| crystal | space group | system | theory | result |
|---|---|---|---|---|
| Al4Au5Ge | P4/mmm, no. 123 | - | ML-r2SCAN | volume-normalized absorption cross section of a small nanosphere in water (700–1350 nm) 2.23 μm²/μm³ |
| film of Fm-3m Co2MnSi(110) on Pm-3m BaSnO3(100) | - | - | ML-r2SCAN+rVV10 | interface dipole 0.69 eV |
| Sc8Ru | I4/mmm | - | ML-r2SCAN | mean imaginary part of the interband dielectric function from 800 to 2500 nm 34.9 |
| Y2Zr3Co4Ni12Sn9 | Cmm2, no. 35 | - | ML-r2SCAN | best-axis ρλ 20.6 ×10⁻¹⁶ Ω m² |
| Y3Ga2Mg4 | C2/m, no. 12 | - | ML-r2SCAN | resistivity–mean free path product along the worst axis 27.2 ×10⁻¹⁶ Ω m² |
| C26H39Cl2N2O4Y | C2, no. 5 | - | ML-r2SCAN+rVV10 | atomic volume 9.07 Å³/atom |
| La2PaO4 | Cmce, no. 64 | (110) surface | ML-r2SCAN+U | estimated surface band gap 0.30 eV |
| BaCa17La6MgNi6 | C2/m, no. 12 | - | ML-r2SCAN | resistivity–mean free path product (ρλ) 46.0 ×10⁻¹⁶ Ω m² |